compound	space group	theory	Drude plasma energy ħΩ_p [eV]
SrMn$_5$Fe$_2$Cu$_4$Pt$_2$	Imm2	ML-r2SCAN meta-GGA	2.29
CaLaBeGa intermetallic	F$\bar{4}$3m	ML-r2SCAN meta-GGA	3.44
Sc9In3O2	P-3m1	ML-r2SCAN meta-GGA	2.12
palladium platinum antimonide Pd$_8$Pt$_2$Sb	C2/m	ML-r2SCAN meta-GGA	3.60
Sc2GaTe	P63/mmc	ML-r2SCAN meta-GGA	2.99
V7Co32SnPt32	F-43m	ML-r2SCAN meta-GGA	2.80
Co5IrAl6	Cmmm	ML-r2SCAN meta-GGA	3.95
MgZr3Rh2	P4mm	ML-r2SCAN meta-GGA	3.26
YV$_4$Fe$_3$Ni$_4$Ru$_4$	I4/m	ML-r2SCAN meta-GGA	2.30
Sr$_3$NbRu$_4$ intermetallic	P4/mmm	ML-r2SCAN meta-GGA	4.36
CaPt5As2	Pm-3n	ML-r2SCAN meta-GGA	3.17
LiPr$_7$TiHg$_3$Pt$_2$	P3m1	ML-r2SCAN meta-GGA	1.84
Pd5InSn	P4/mmm	ML-r2SCAN meta-GGA	5.35
CaYFe4Ga2	P-6m2	ML-r2SCAN meta-GGA	3.73
MgIr$_6$GeAs$_3$	P$\bar{6}$m2	ML-r2SCAN meta-GGA	3.06
HfZrAg3Te3	I4/mmm	ML-r2SCAN meta-GGA	3.43